{"formula": "Y2Pa9Cu2C5", "sg": "Cmm2", "xc": "ML-r²SCAN", "formation energy [eV/atom]": -0.28}
{"formula": "monoclinic ordered Ba0.5Sr0.5SiIrO5", "sg": "C2/c", "xc": "ML-r²SCAN", "formation energy [eV/atom]": -2.30}
{"formula": "monoclinic zirconium silver rhodium sulfide Zr23Ag3RhS38", "sg": "P2/c", "xc": "ML-r²SCAN", "formation energy [eV/atom]": -1.69}
{"formula": "hexagonal ScHS", "sg": "P63/mmc", "xc": "ML-r2SCANh", "formation energy [eV/atom]": -1.58}